Task: estimate the ML-r²SCAN result for tetragonal La<sub>2</sub>ZrPd<sub>3</sub>As<sub>4</sub> [P-4m2].
Answer: ρ<sub>0</sub> × λ 27.1 ×10⁻¹⁶ Ω m²

Task: estimate the ML-r²SCAN result for Ta3Ni [Pm-3n].
Answer: ρ<sub>0</sub> × λ 12.4 ×10⁻¹⁶ Ω m²

Task: estimate the ML-r2SCAN+rVV10 result for SrCa2Hf2Zn2Ge5 [R-3m].
Answer: ρ<sub>0</sub> × λ 43.8 ×10⁻¹⁶ Ω m²

Q: What does ML-r²SCAN give for orthorhombic ZrCo<sub>6</sub>In<sub>5</sub> [Immm]?
A: The ρ<sub>0</sub> × λ is 26.9 ×10⁻¹⁶ Ω m².

Task: estimate the ML-r²SCAN result for Y6AgGe2 [P-62m].
Answer: ρ<sub>0</sub> × λ 35.3 ×10⁻¹⁶ Ω m²

Task: estimate the ML-r²SCAN result for ZrZn2 [P63/mmc].
Answer: ρ<sub>0</sub> × λ 26.6 ×10⁻¹⁶ Ω m²

Task: estimate the ML-r²SCAN result for orthorhombic MgZnPtIn [Pmmm].
Answer: ρ<sub>0</sub> × λ 10.4 ×10⁻¹⁶ Ω m²

Q: What does ML-r²SCAN give for tetragonal Sr<sub>4</sub>BSn [I4<sub>1</sub>md]?
A: The ρ<sub>0</sub> × λ is 63.6 ×10⁻¹⁶ Ω m².

Task: estimate the ML-r²SCAN result for trigonal Hf<sub>2</sub>Ge [P-3m1].
Answer: ρ<sub>0</sub> × λ 21.7 ×10⁻¹⁶ Ω m²

Task: estimate the ML-r²SCAN result for monoclinic Y<sub>3</sub>Pt<sub>2</sub>Ge<sub>4</sub> [C2/m].
Answer: ρ<sub>0</sub> × λ 24.7 ×10⁻¹⁶ Ω m²

Q: What does ML-r²SCAN give for Sr2PtAl2 [Immm]?
A: The ρ<sub>0</sub> × λ is 19.7 ×10⁻¹⁶ Ω m².

Task: estimate the ML-r2SCAN+rVV10 result for orthorhombic Sr<sub>4</sub>Zr<sub>6</sub>Zn<sub>7</sub>Ge<sub>2</sub>Pb<sub>6</sub> [Pmm2].
Answer: ρ<sub>0</sub> × λ 42.1 ×10⁻¹⁶ Ω m²

Task: estimate the ML-r²SCAN result for monoclinic VCoPd<sub>6</sub> [C2/m].
Answer: ρ<sub>0</sub> × λ 13.9 ×10⁻¹⁶ Ω m²

Task: estimate the ML-r²SCAN result for rhombohedral SrRh<sub>2</sub>Cu [R3m].
Answer: ρ<sub>0</sub> × λ 17.5 ×10⁻¹⁶ Ω m²

Task: estimate the ML-r²SCAN result for monoclinic Mg<sub>2</sub>CoNiGeRh [Cm].
Answer: ρ<sub>0</sub> × λ 20.7 ×10⁻¹⁶ Ω m²

Task: estimate the ML-r²SCAN result for hexagonal Ni<sub>6</sub>PdGe<sub>2</sub> [P-62m].
Answer: ρ<sub>0</sub> × λ 11.3 ×10⁻¹⁶ Ω m²

Q: What does ML-r²SCAN give for Sc18Al3Ni26Sb10Te13 [F-43m]?
A: The ρ<sub>0</sub> × λ is 45.0 ×10⁻¹⁶ Ω m².

Task: estimate the ML-r2SCAN+rVV10 result for orthorhombic AgBiGeSe<sub>4</sub> [Imma].
Answer: ρ<sub>0</sub> × λ 187 ×10⁻¹⁶ Ω m²

Task: estimate the ML-r²SCAN result for Ta13TiAl6Zn3N [P-3m1].
Answer: ρ<sub>0</sub> × λ 21.6 ×10⁻¹⁶ Ω m²

Task: estimate the ML-r²SCAN result for Au2NiMo8 [P1].
Answer: ρ<sub>0</sub> × λ 16.1 ×10⁻¹⁶ Ω m²

Q: What does ML-r²SCAN give for monoclinic Ca<sub>3</sub>PtGe<sub>3</sub> [C2/m]?
A: The ρ<sub>0</sub> × λ is 31.1 ×10⁻¹⁶ Ω m².

Task: estimate the ML-r²SCAN result for Pt2AuSn4 [I4/m].
Answer: ρ<sub>0</sub> × λ 15.9 ×10⁻¹⁶ Ω m²

Q: What does ML-r²SCAN give for trigonal Sr<sub>14</sub>Li<sub>21</sub>Ti<sub>2</sub>Ge<sub>36</sub> [P-3m1]?
A: The ρ<sub>0</sub> × λ is 72 ×10⁻¹⁶ Ω m².

Q: What does ML-r²SCAN give for cubic Pu<sub>4</sub>MnTc<sub>7</sub> [Fd-3m]?
A: The ρ<sub>0</sub> × λ is 17.4 ×10⁻¹⁶ Ω m².